monoclinic Ti₄AlSi₃Ge₂ [#8] was studied in ML-r2SCAN, where its plasma frequency equals 2.88 eV.

Within ML-r2SCAN, monoclinic MgAu₂Ga [#6] is found to have a plasma frequency of 7.05 eV.

Ni3InZrSe2 [Pmmn] was studied in ML-r2SCAN, where its plasma frequency equals 2.67 eV.

tetragonal Hf₂MnGa₂CoIr₂ [#82] was studied in ML-r2SCAN, where its plasma frequency equals 2.33 eV.

Within ML-r2SCAN, HfTiMnCr [P4mm] is found to have a plasma frequency of 4.00 eV.

Within ML-r2SCAN, monoclinic Co₂Be₃B₂N₃ [#12] is found to have a plasma frequency of 2.88 eV.

Within ML-r2SCAN, hexagonal Ca₃Mg₂Pt₃ [#193] is found to have a plasma frequency of 3.33 eV.

Within ML-r2SCAN+rVV10, rhombohedral Bi₉Sb₄As₃ [#166] is found to have a plasma frequency of 2.57 eV.

Within ML-r2SCAN, cubic Hf₆PtSn [#200] is found to have a plasma frequency of 2.94 eV.

tetragonal Sc₅Ni₂Sb [#140] was studied in an ML model of the bands' velocities (r2SCAN, with PBEsol's spin-orbit correction), where its plasma energy in r2SCAN equals 1.89 eV.

Within ML-r2SCAN, trigonal In₅BiSe [#156] is found to have a plasma energy in r2SCAN of 4.61 eV.

monoclinic SnWS₄ [#12] was studied in ML-r2SCAN+rVV10, where its plasma frequency equals 1.52 eV.